Surrogate-model predictions

monoclinic HfO2 [P21/c], Mg on Hf's site next to interstitial vanadium (V, which isn't a vacancy) / ML-predicted HSE06 / pair binding energy (neutral pair from neutral constituents, positive means attraction): 6.48 eV
α-Al2O3 [R-3c], Ge on Al's site next to P on O's site / estimated HSE06 / pair binding energy (Ge<sub>Al</sub><sup>1+</sup> + P<sub>O</sub><sup>1+</sup> → (Ge<sub>Al</sub>-P<sub>O</sub>)<sup>2+</sup>, positive means attraction): 0.29 eV